{"formula": "Ti2CoIn", "sg": "P4/mmm", "case": "(001) surface", "xc": "an ML model of the study of adsorption in HSE06+D4 (starting from r2SCAN's structures)", "energy of adsorption of H₂O from the D4-corrected HSE06 hybrid functional [eV]": -0.91}
{"formula": "Ag (silver)", "sg": "P6₃/mmc", "case": "single chromium impurity atom", "xc": "ML-r2SCAN meta-GGA", "impurity solution energy relative to its pure element [eV]": 0.75}